Neural-network predictions for materials that may not exist.

I dissolved in Pt at 550 K by ML-DFT-r2SCAN -> ΔG_seg at grain boundaries -1.04 eV
tetragonal In3RbK2S6 in I-4, no. 82 by ML-DFT-HSE06 -> estimated electronic band gap 3.09 eV
Fe(110)/TaSi2(11−21) by ML-r²SCAN+rVV10 (remark: this method failed a lab check) -> work of separation 4.23 J m⁻²
monoclinic CdZr4Ba6Te4Se14 in C2, no. 5 by ML-r²SCAN+rVV10 -> m_e* 0.59 m₀
orthorhombic La6Si2Sn2S6O11 in Cmc21, no. 36 by ML-DFT-r2SCAN -> m_e* 1.09 m₀
hexagonal Nb3Ca(10-12) surface in P63/mmc, no. 194 by ML-DFT-r2SCAN -> electron work function 3.10 eV
monoclinic ordered Y3PTe0.5Se1.5 in C2/m, no. 12 by ML-DFT-r2SCAN -> elastic shear modulus 49.0 GPa
monoclinic GaPt2Zr2As in Pm, no. 6 by ML-DFT-r2SCAN -> high-frequency dielectric constant 16.9